Neural-network predictions for possibly hypothetical materials.

At the ML-r2SCAN+rVV10 level, amorphous Al₂O₃–Nb₂O₅–P₂O₅ (44 mol% Al₂O₃, 28 mol% Nb₂O₅, 28 mol% P₂O₅) (remark: a learned potential made the glass) shows an average bond length d_avg of 1.778 Å. According to ML-DFT-r2SCAN, amorphous Nb₆₄Ta₂₃P₁₃ (remark: a learned potential made the glass) has an average bond length d_avg of 2.974 Å. At the ML-DFT-r2SCAN level, amorphous Ti53Ca34Fe13 (remark: a learned potential made the glass) shows an average bond length d_avg of 3.299 Å. According to ML-r2SCAN+rVV10, amorphous W59Si23Zr18 oxynitride with 11% N (remark: a learned potential made the glass) has an average bond length d_avg of 1.879 Å. At the ML-r2SCAN+rVV10 level, amorphous Si77B13Al10 oxide (remark: a learned potential made the glass) shows an average bond length d_avg of 1.602 Å. At the ML-r2SCAN+rVV10 level, amorphous Hf84Y9Si7 oxide (remark: a learned potential made the glass) shows an average bond length d_avg of 2.104 Å. According to ML-r2SCAN+rVV10, amorphous Se₅₂Sb₂₄Ge₁₆Te₈ (remark: a learned potential made the glass) has an average bond length d_avg of 2.564 Å. According to ML-DFT-r2SCAN, amorphous Fe₆₅Si₁₈W₁₇ (remark: a learned potential made the glass) has an average bond length d_avg of 2.618 Å.